Estimates, from a fitted model

For each compound: ML-estimated highest zone-center phonon frequency [THz]; ML-estimated enthalpy of formation [eV/atom]
Ba3AgGe4IO15 | 27 -2.0
Sr5SiBr6O4 | 23 -2.8
Mg3(RuO4)2 | 22 -2.0
Te0.7Pt0.91Se1.3 | 6.5 -0.32
KNaSmTaSe5 | 8.2 -1.4
BaMnIrO6 | 21 -1.7
Cs3In2Br9 | 6.5 -1.6
BaSrPb2O6 (space group Fm-3m) | 19 -2.0
In2CuSe4 | 6.5 -0.55